Machine-learning estimates, not calculations

cubic ScPt3(100) on hexagonal ScB2(0001) by ML-estimated r2SCAN+rVV10 => work of separation per unit area 5.42 J/m^2
hexagonal Re(0001) on rhombohedral RbHoS2(0001) by ML-estimated r2SCAN+rVV10 (remark: this method failed a lab check: work of separation) => work of separation per unit area 0.38 J/m^2
P-62m TaN(10-10) on F-43m NiMnSb(100) by ML-estimated r2SCAN+rVV10 => work of separation per unit area 3.43 J/m^2
orthorhombic Ni2Si(100) on W(100) [Pm-3n] by ML-estimated r2SCAN+rVV10 => work of separation per unit area 5.3 J/m^2
cubic TbMg(100) on tetragonal TaP(001) by ML-estimated r2SCAN+rVV10 => work of separation per unit area 3.61 J/m^2
orthorhombic TiB(001) on orthorhombic AgCu2PS4(010) by ML-estimated r2SCAN+rVV10 (remark: this method failed a lab check: work of separation) => work of separation per unit area 2.47 J/m^2
cubic V3Sn(110) on trigonal Ta2N(10-10) by ML-estimated r2SCAN+rVV10 => work of separation per unit area 5.28 J/m^2
Fm-3m ZrO2(111) on Fm-3m Be2C(111) by ML-estimated r2SCAN+rVV10 => work of separation per unit area 0.75 J/m^2
tetragonal NbP(001) on orthorhombic SrY2O4(001) by ML-estimated r2SCAN+rVV10 (remark: this method failed a lab check: work of separation) => work of separation per unit area 2.32 J/m^2
orthorhombic Pd2B(101) on cubic ZrW2(100) by ML-estimated r2SCAN+rVV10 => work of separation per unit area 4.58 J/m^2
Au(001)/Ti-terminated Ti2SC(0001) (211 MAX type) interface by ML-estimated r2SCAN+rVV10 (remark: this method has passed no lab check, and failed one on pairs that react) => interface separation energy 4.39 J/m^2
Cu3Au(111)/TiC(110) (rock salt type) interface by ML-estimated r2SCAN+rVV10 (remark: this method has passed no lab check, and failed one on pairs that react) => interface separation energy 3.63 J/m^2
cubic Ba3SnO(100) on cubic KNiF3(100) by ML-estimated r2SCAN+rVV10 (remark: this method failed a lab check: work of separation) => work of separation per unit area 1.69 J/m^2
tetragonal Fe2B(101) on cubic AlAs(111)A by ML-estimated r2SCAN+rVV10 (remark: this method failed a lab check: work of separation) => work of separation per unit area 1.87 J/m^2
Pnma NiSi(011) on Pnma Ca2Sn(100) by ML-estimated r2SCAN+rVV10 (remark: this method failed a lab check: work of separation) => work of separation per unit area 1.98 J/m^2
hexagonal Pd2Si(11-21) on hexagonal Os(0001) by ML-estimated r2SCAN+rVV10 => work of separation per unit area 4.25 J/m^2